Estimated by a model fitted to DFT

Formula  Functional  Remark  Result
Ta5Si3(101) (I4/mcm) on a SnWO4(010) (Pnna) substrate  ML-estimated r2SCAN+rVV10  this method failed a lab check: work of separation  separation work 2.21 J/m²
In(101) on LiYF4(112) (scheelite structure)  ML-estimated r2SCAN+rVV10  this method failed a lab check: a work of adhesion's change between two substrates  ideal work of separation (W_sep) 0.27 J/m²
P4/mbm Nb3Si2(100) on P42/nmc Nb4O5(100)  ML-estimated r2SCAN+rVV10  -  separation work 3.66 J/m²
BaAgSb(11-20) (P6_3/mmc) on an InSb(111)A (F-43m) substrate  ML-estimated r2SCAN+rVV10  -  separation work 0.94 J/m²